{"compound": "Ca2Pb2O5", "space_group": "C2/m", "method": "ML-r²SCAN", "electronic permittivity by r2SCAN": 5.26}
{"compound": "monoclinic AlTlO2", "space_group": "C2", "method": "ML-r²SCAN", "electronic permittivity by r2SCAN": 4.57}
{"compound": "KCeGeS4", "space_group": "P21", "method": "ML-HSE", "electronic permittivity": 4.28}
{"compound": "cubic Sn2Lu2O7", "space_group": "Fd-3m", "method": "ML-r²SCAN0", "electronic permittivity": 3.67}
{"compound": "orthorhombic C7H6AgNO2", "space_group": "Pna2_1", "method": "ML-HSE", "electronic permittivity": 3.06}
{"compound": "orthorhombic Sn2CuGdBaSe5", "space_group": "Cmcm", "method": "ML-HSE", "electronic permittivity": 10.0}
{"compound": "monoclinic GaCsS2", "space_group": "C2/c", "method": "ML-HSE", "electronic permittivity": 3.64}
{"compound": "monoclinic C16H14N2OS2", "space_group": "C2", "method": "ML-r²SCAN", "electronic permittivity by r2SCAN": 3.14}
{"compound": "AgNbO2F2", "space_group": "Cmmm", "method": "ML-r²SCAN0", "electronic permittivity": 3.47}
{"compound": "ZnMoO4", "space_group": "C2/c", "method": "ML-r²SCAN and r²SCAN+rVV10", "electronic permittivity": 4.40}
{"compound": "MgCdC4O10", "space_group": "R-3c", "method": "ML-HSE06, on the structure from r²SCAN", "electronic permittivity in HSE06": 2.54}
{"compound": "monoclinic NbBiO4", "space_group": "P2/c", "method": "ML-r²SCAN", "electronic permittivity": 6.12}
{"compound": "monoclinic Zr3Ba2O9", "space_group": "P2_1", "method": "ML-PBEsol+U", "electronic permittivity": 4.49}
{"compound": "NaScTi2S6", "space_group": "P21/m", "method": "ML-PBE0", "electronic permittivity": 7.54}
{"compound": "monoclinic Cu2Fe2ScSiO8", "space_group": "P2/c", "method": "ML-HSE06, on the structure from r²SCAN+U", "electronic permittivity": 4.99}
{"compound": "trigonal Fr2SeF6", "space_group": "P-3m1", "method": "ML-HSE", "electronic permittivity": 2.47}